Rough figures, taken from calculations and perturbed at random

4H-SiC [P63mc], O substituting for C paired with a single Ti atom replacing Si at nearest-neighbour distance by approximate HSE06 -> energy released by the reaction O_C(+2) + Ti_Si(0) → O_C–Ti_Si(+2) 1.19 eV
HfO2 [Pca21], Sr in place of one Hf atom paired with Sr on the Hf site by approximate HSE06 (remark: the host may rearrange around Sr_Hf–Sr_Hf(+2); the host may rearrange around Sr_Hf(+1)) -> reaction energy gain for Sr_Hf(+1) + Sr_Hf(+1) → Sr_Hf–Sr_Hf(+2) 0.13 eV
corundum (Al2O3), substitutional lanthanum on the aluminum sublattice next to yttrium substituting for aluminum by approximate HSE06 -> neutral-state association energy -0.36 eV
zinc-blende GaAs, complex of a Cu atom occupying a Ga site and N at an As site by approximate HSE06 -> pair binding energy at total charge -2 0.37 eV
monoclinic ZrO2 [P21/c], Cl_O-F_O complex by approximate HSE06 (remark: the host may rearrange around Cl_O(+3)) -> binding energy for Cl_O(+3) + F_O(+1) → Cl_O–F_O(+4) -0.61 eV
2H-AlN, Al vacancy paired with interstitial H by approximate HSE06 -> -1/-2 charge-state transition energy above the VBM 1.78 eV